CoCrO4 [P622] | ML-r²SCAN+U and HSE06 | electronic part of the relative permittivity (εel) 4.62
zirconium boron oxide glass (B/(Zr+B) = 0.04) | ML-r²SCAN with HSE06's shift (remark: a learned potential made the glass; this method failed a lab check) | estimated Eg (Tauc) 5.04 eV
CuZn(110) on top of ZrO2(001) (baddeleyite structure) | ML-r²SCAN+rVV10 with HSE06 band edges | electron injection barrier 1.20 eV
Al0.375Ga0.625As/Ge on Si0.375Ge0.625(001) | ML-HSE06 with spin–orbit coupling (remark: this method failed a lab check) | valence band offset of Al0.375Ga0.625As with respect to Ge -0.81 eV
TaNi5 [Cmmm] | ML-r²SCAN+rVV10 | estimated band gap 0.00 eV
La3CuGeS7 [P63], Hf on La's site | ML-r²SCAN with HSE06 band edges (remark: further charges may be stable) | (+1/0) level relative to the valence band maximum 2.16 eV
Fd-3m MgRh2O4(100) on F-43m InP(100) | ML-r²SCAN+rVV10 with HSE06 band edges | valence band offset of MgRh2O4 with respect to InP -0.58 eV
Mn2PtGa [Fm-3m], Ga and Pt on each other's sites, charge: 0 | ML-r2SCAN | formation energy of a pair of neighbouring anti-site defects 0.61 eV
MoNiRaBaO6 [P-1, no. 2] | ML-HSE06 | electronic part of the relative permittivity (εel) 4.70
VCuS2 [P21] | ML-r2SCAN | ΔEf -0.81 eV atom⁻¹
Mg2BaO3 [Immm, no. 71], point defect K_{Ba}, in the growth that favours it most | ML-r²SCAN with HSE06 band edges (remark: further charges may be stable) | defect formation energy with EF halfway between the VBM and CBM -0.77 eV
YB12(110) (Fm-3m) contact on Cu2ZnGeS4(110) (I-42m), fit 2 | ML-r²SCAN+rVV10 with HSE06 band edges (remark: this method failed a lab check) | electron injection barrier 0.68 eV
Ca3SnO(110) (Pm-3m)/Cu2HgSiTe4(001) (I-42m) | ML-r²SCAN+rVV10 with HSE06 band edges | valence band offset of Ca3SnO with respect to Cu2HgSiTe4 0.89 eV
zinc aluminum indium oxide glass (Al/(Zn+Al+In) = 0.23, In/(Zn+Al+In) = 0.22) | ML-r²SCAN+rVV10 (remark: a learned potential made the glass) | density (d) 5.30 g/cm^3
VN(100)/monolayer PdS2 | ML-r²SCAN+rVV10 | unrelaxed work of separation W_sep 0.81 J m⁻²
Cu(001) on top of AlF3(01−12) (rhombohedral trifluoride type) | ML-r²SCAN+rVV10 with HSE06 band edges | electron injection barrier 1.95 eV
BiSnS4 [Pbam, no. 55], (201) surface plane | ML-r2SCAN | ionisation energy 5.78 eV
ordered BeSiAs1.5P0.5 [C2, no. 5] | ML-r2SCAN | r2SCAN-BTE orientationally averaged lattice thermal conductivity at 300 K in the isotopically pure limit 94 W/(m K)
Rh6Ga5Si [Immm], (001) surface | ML-r2SCAN | E_surf 1.25 J m⁻²
BeCdGe2P4 [I-4], Be vacancy, in the growth that favours it most | ML-r²SCAN with HSE06 band edges (remark: further charges may be stable) | defect formation energy with EF halfway between the VBM and CBM 1.38 eV
MgCa [Fdd2, no. 43], Mg_Ca + Ca_Mg antisite pair, charge: 0 | ML-r2SCAN | formation energy of a pair of neighbouring anti-site defects 0.47 eV
KTlSiTe3 [C2/m] | ML-r²SCAN+rVV10, averaged at 300 K | mean hole effective mass mh* 0.84 m_0
Al5CuLa [P3m1, no. 156] | ML-r2SCAN | modulus of rigidity (G) 46.8 GPa
PtNiCr6 [P-6m2, no. 187] | ML-r2SCAN | modulus of rigidity (G) 86 GPa